Rough figures, taken from calculations and perturbed at random

Crystal  Space group  System  Theory  Result
α-Al2O3  -  Ca on Al's site next to Ga on Al's site  approximate HSE06  transition level for +2/+1 relative to the VBM 0.07 eV
HfO2  P21/c  vacancy-mediated zirconium diffusion, monoclinic, on Hf's site, paired with a vacancy of Hf, charge -4  approximate r2SCAN  activation energy for migration (along [0 0 1]) 2.97 eV